A fitted model's guesses (not calculations)

At the ML-r2SCAN level, tetragonal AsO6PSc8Se6Y8 (P4/mmm, no. 123) shows a Drude plasma energy ħΩ_p of 3.42 eV.